Task: estimate the ML-r2SCAN+rVV10 result for HgZn4SeS4 in I-4.
Answer: highest phonon frequency 330 cm-1